Within ML-r2SCAN+rVV10 with HSE06 band edges, ML GeS on a Ta(111) electrode (remark: this method failed a lab check) is found to have an n-type SBH of 1.3 eV.
ML MoSSe (Se side down) on a Ti(10-11) electrode was studied in ML-r2SCAN+rVV10 with HSE06 band edges (remark: this method failed a lab check), where its n-type SBH equals 0.9 eV.
ML arsenene on a VN(100) electrode was studied in ML-r2SCAN+rVV10 with HSE06 band edges (remark: this method failed a lab check), where its n-type SBH equals 0.3 eV.
Within ML-r2SCAN+rVV10 with HSE06 band edges, ML InSe on a Ni(100) electrode (remark: this method failed a lab check) is found to have an n-type SBH of 0.6 eV.
monolayer α-In2Se3 (octahedral In down) on Rh(100) was studied in ML-r2SCAN+rVV10 with HSE06 band edges (remark: this method failed a lab check), where its n-type SBH equals -0.1 eV.
Within ML-r2SCAN+rVV10 with HSE06 band edges, ML phosphorene on a Rh(111) electrode (remark: this method failed a lab check) is found to have an n-type SBH of 0.5 eV.
ML BiOCl on an Au(100) electrode was studied in ML-r2SCAN+rVV10 with HSE06 band edges (remark: this method failed a lab check), where its n-type SBH equals 0.0 eV.
monolayer GaSe on RuO2(110) was studied in ML-r2SCAN+rVV10 with HSE06 band edges (remark: this method failed a lab check), where its n-type SBH equals 2.1 eV.
monolayer ZrS3 on Al(100) was studied in ML-r2SCAN+rVV10 with HSE06 band edges (remark: this method failed a lab check), where its n-type SBH equals 0.1 eV.
monolayer BiOI on TiC(100) was studied in ML-r2SCAN+rVV10 with HSE06 band edges (remark: this method failed a lab check), where its n-type SBH equals -0.2 eV.
Within ML-r2SCAN+rVV10 with HSE06 band edges, ML BiOI on an AuAl2(111) electrode (remark: this method failed a lab check) is found to have an n-type SBH of -0.6 eV.
ML GaSe on an Ag(100) electrode was studied in ML-r2SCAN+rVV10 with HSE06 band edges (remark: this method failed a lab check), where its n-type SBH equals 0.6 eV.
monolayer HfSe2 on Zn(10-10) was studied in ML-r2SCAN+rVV10 with HSE06 band edges (remark: this method failed a lab check), where its n-type SBH equals 0.2 eV.
Within ML-r2SCAN+rVV10 with HSE06 band edges, ML SnS2 on a graphite electrode (remark: this method failed a lab check) is found to have an n-type SBH of 0.2 eV.
Within ML-r2SCAN+rVV10 with HSE06 band edges, ML PtTe2 on a Mg(10-10) electrode (remark: this method failed a lab check) is found to have an n-type SBH of 0.8 eV.
ML WSi2N4 on a Ga(010) electrode was studied in ML-r2SCAN+rVV10 with HSE06 band edges (remark: this method failed a lab check), where its n-type SBH equals 1.4 eV.